Estimated by a model fitted to DFT

When Mg2PN3(100) with an InPS4(100) overlayer is calculated with ML-predicted r²SCAN+rVV10, the interfacial work of separation is 0.49 J m⁻².